# Predictions of a model fitted to DFT for real and hypothetical materials (not first-principles results)

ML-DD-RSH-CAM gives substitutional Mg on the Al site in AlAsO4 (space group P3121, No. 152) (remark: further charges may be stable) an acceptor level (−/0) above Ev of 3.5 eV. ML-HSE06 gives substitutional Ge on the Si site in CoCu2Se3SiTe (space group Cm, No. 8) (remark: further charges may be stable) an acceptor level (−/0) above Ev of 1.0 eV. ML-DD-RSH-CAM gives a N-site vacancy in N4Si2W (space group R3m, No. 160) (remark: further charges may be stable) an acceptor level (−/0) above Ev of 2.1 eV. ML-HSE06 gives Ge on Sb's site in CaSb2F12 (space group P-1) (remark: further charges may be stable) an acceptor level (−/0) above Ev of 2.5 eV.